Al4In21Ga7Sb32 (P-1, No. 2) by ML-GW (G₀W₀@HSE06) -> predicted band gap 0.71 eV
Cu4SnTe4 (P-4, No. 81) by ML-hybrid DFT (HSE06) -> predicted band gap 0.00 eV
ordered SnSe1.5S0.5 (Fmmm, No. 69) by ML-GW (G₀W₀@r2SCAN) -> predicted band gap 1.15 eV
Y3InSe2 (Immm, No. 71) by ML-hybrid DFT (HSE06) -> predicted band gap 0.00 eV
Ca8As2Po5 (P21/c) by ML-hybrid DFT (HSE06) -> predicted band gap 1.68 eV
Cu2ZnGeTeS3 (P-1, No. 2) by ML-hybrid DFT (HSE06) -> predicted band gap 1.28 eV
Sr8Zr5W2O24 (Cmmm, No. 65) by ML-hybrid DFT (HSE06) -> predicted band gap 3.84 eV
Ca6Co3RhO12 (R-3) by ML-HSEsol -> predicted band gap 1.51 eV
Al2VTeIO11 (Cc, No. 9) by ML-hybrid DFT (HSE06) -> predicted band gap 3.65 eV
sodium calcium sulfate (Na2Ca(SO4)2) (R-3m, No. 166) by ML-hybrid DFT (HSE06) -> predicted band gap 7.74 eV
RhCoSnS (Pmn21) by ML-hybrid DFT (HSE06) -> predicted band gap 0.00 eV
Tm3Cu3Sb4 (I-43d) by ML-hybrid DFT (HSE06) (remark: 4f levels left out) -> predicted band gap 0.66 eV